Neural-network predictions (not simulated directly):

1. InAs/AlAs0.625Sb0.375 on AlP(001): ML-HSE06 + SOC (remark: this method failed a lab check) valence band offset of InAs with respect to AlAs0.625Sb0.375 0.2 eV
2. KTaO3/NaSbO3 on LaAl0.5Ga0.5O3(001): an ML model of a dielectric-dependent hybrid + SOC (remark: this method failed a lab check) valence band offset of KTaO3 with respect to NaSbO3 0.7 eV
3. tetragonal PZT 50/50 (110) [perovskite (100)] on rhombohedral RbHoO2(0001): ML-r2SCAN+rVV10 (remark: this method failed a lab check) work of separation W_sep 0.5 J m-2
4. Sr4Sn3O10 in Cmce: ML-r2SCAN meta-GGA (remark: without LO-TO splitting) highest Γ-point phonon frequency 781 cm-1
5. cubic TiIr3(110) on trigonal cadmium metaarsenate (10-11): ML-r2SCAN+rVV10 (remark: this method failed a lab check) work of separation W_sep 2.5 J m-2
6. CaS in Fm-3m, S migration by the vacancy mechanism, charge: -2, path: the easiest: ML-HSE06 on a learned potential's paths activation energy for migration 2.0 eV
7. Br2Ir2BiSb in Pm: ML-r2SCAN meta-GGA conduction-band effective mass 0.4 m0
8. C8H6SnO4 in P-1: ML-HSE06 hybrid DFT predicted band gap Eg 3.7 eV
9. a-Si0.92Mg0.08O1.17N0.5: ML-r2SCAN+rVV10 (remark: a learned potential made the glass) ΔE_form -2.3 eV atom⁻¹
10. junction between indium arsenide and Zn0.5Mg0.5S0.5Se0.5, pseudomorphic on AlAs0.5P0.5(110): ML-HSE06 + SOC (remark: this method failed a lab check) conduction band offset of Zn0.5Mg0.5S0.5Se0.5 with respect to InAs 1.0 eV
11. junction between In0.6875Ga0.3125As and gallium antimonide, pseudomorphic on Al0.9375Ga0.0625Sb(001): ML-HSE06 + SOC (remark: this method failed a lab check) conduction band offset of GaSb with respect to In0.6875Ga0.3125As 0.8 eV
12. Sc0.6Sn0.4O1.7/4H-SiC interface: ML-r2SCAN with hybrid band edges (remark: a learned potential made the glass; this method failed a lab check) ΔEc (Sc0.6Sn0.4O1.7 relative to 4H-SiC) -0.6 eV
13. RuPt5 in C2/m: ML-r2SCAN meta-GGA rigidity modulus 90 GPa
14. P21/c MoO2(10-1) on Fm-3m Na2Se(110), fit 3: ML-r2SCAN+rVV10 with HSE06 band edges (remark: this method failed a lab check) electron barrier height 1.5 eV
15. AlSnO2(BO3) in Cmc21, for T = 300 K: ML-r2SCAN meta-GGA isotopically pure lattice thermal conductivity 10 W/m-K
16. SrNiAs2 in Cmcm: ML-r2SCAN+rVV10 free-carrier plasma frequency 4.0 eV
17. Nb3Ir/AlGaAs2(001) stack: ML-r2SCAN with HSE06 band edges (remark: this method failed a lab check) electron barrier height 0.8 eV
18. Al4InGa3O12 in P212121, oxygen vacancy: ML-HSE06 hybrid DFT (remark: further charges may be stable) (+/0) donor level above the valence band 3.6 eV
19. Nd2CuGa3 in Imm2: ML-r2SCAN meta-GGA bulk modulus 75 GPa
20. CsSbTe3 in P21/c, (010) facet: ML-r2SCAN meta-GGA specific surface energy 0.1 J m-2
21. amorphous Ta84Si16 oxide: an ML model of a learned potential mass density (ρ) 5.7 g/cc
22. perovskite yttrium scandate (001) covered by cubic cobalt disilicide (111): ML-r2SCAN+rVV10 with HSE06 band edges (remark: this method failed a lab check) electron barrier height 2.4 eV
23. CsCaSnTe3 in P21/c, (100) surface: ML-r2SCAN+rVV10 valence band maximum below the vacuum level 3.9 eV
24. Ce3Y2Sc10Cu4Ir6 in I4/m: ML-r2SCAN meta-GGA free-carrier plasma frequency 1.8 eV